Properties predicted by machine learning for possibly hypothetical materials (not simulated directly).

Task: estimate the ML-r2SCAN with HSE06's shift result for amorphous Te75Si15Ba6Cr4 oxide (remark: a learned potential made the glass; this method failed a lab check).
Answer: predicted Tauc band gap 3.60 eV

Q: What does ML-r2SCAN with HSE06's shift give for amorphous Ge18As7Se49S26 (remark: a learned potential made the glass; this method failed a lab check)?
A: The predicted Tauc band gap is 1.94 eV.

Q: What does ML-r2SCAN with HSE06's shift give for SiAlSrBOx glass (Si:Al:Sr:B = 44:26:19:11) (remark: a learned potential made the glass; this method failed a lab check)?
A: The predicted Tauc band gap is 6.51 eV.

Task: estimate the ML-r2SCAN with HSE06's shift result for amorphous Ti85Ta15 oxynitride with 10% N (remark: a learned potential made the glass; this method failed a lab check).
Answer: predicted Tauc band gap 3.63 eV

Task: estimate the ML-r2SCAN with HSE06's shift result for Ge–Te–S glass (13 at.% Ge, 60 at.% Te and 27 at.% S) (remark: a learned potential made the glass; this method failed a lab check).
Answer: predicted Tauc band gap 0.73 eV

Task: estimate the ML-r2SCAN with HSE06's shift result for amorphous Y45C39Ta16 oxide (remark: a learned potential made the glass; this method failed a lab check).
Answer: predicted Tauc band gap 5.25 eV

Task: estimate the ML-r2SCAN with HSE06's shift result for SiAlPOx glass (Si:Al:P = 57:30:13) (remark: a learned potential made the glass; this method failed a lab check).
Answer: predicted Tauc band gap 6.94 eV

Task: estimate the ML-r2SCAN with HSE06's shift result for amorphous Hf87Ge13 oxide (remark: a learned potential made the glass; this method failed a lab check).
Answer: predicted Tauc band gap 5.35 eV

Task: estimate the ML-r2SCAN with HSE06's shift result for SiBZrOx glass (Si:B:Zr = 42:34:24) (remark: a learned potential made the glass; this method failed a lab check).
Answer: predicted Tauc band gap 5.89 eV

Task: estimate the ML-r2SCAN with HSE06's shift result for amorphous P48Zr33Sc19 oxide (remark: a learned potential made the glass; this method failed a lab check).
Answer: predicted Tauc band gap 5.73 eV

Task: estimate the ML-r2SCAN with HSE06's shift result for Al-Hf-Ta-O-N glass (cation ratio Al:Hf:Ta = 40:37:23, N/(N+O) = 0.5) (remark: a learned potential made the glass; this method failed a lab check).
Answer: predicted Tauc band gap 3.42 eV

Task: estimate the ML-r2SCAN with HSE06's shift result for amorphous Zr66Al34 oxynitride with 43% N (remark: a learned potential made the glass; this method failed a lab check).
Answer: predicted Tauc band gap 3.36 eV

Task: estimate the ML-r2SCAN with HSE06's shift result for Ta-Al-O-N glass (cation ratio Ta:Al = 63:37, N/(N+O) = 0.5) (remark: a learned potential made the glass; this method failed a lab check).
Answer: predicted Tauc band gap 3.35 eV

Task: estimate the ML-r2SCAN with HSE06's shift result for TaZrOx glass (Ta:Zr = 68:32) (remark: a learned potential made the glass; this method failed a lab check).
Answer: predicted Tauc band gap 4.72 eV

Q: What does ML-r2SCAN with HSE06's shift give for Bi-Ca-O-N glass (cation ratio Bi:Ca = 64:36, N/(N+O) = 0.3) (remark: a learned potential made the glass; this method failed a lab check)?
A: The predicted Tauc band gap is 2.43 eV.

Task: estimate the ML-r2SCAN with HSE06's shift result for Ge–Sb–Se glass (39 at.% Ge, 15 at.% Sb and 46 at.% Se) (remark: a learned potential made the glass; this method failed a lab check).
Answer: predicted Tauc band gap 0.71 eV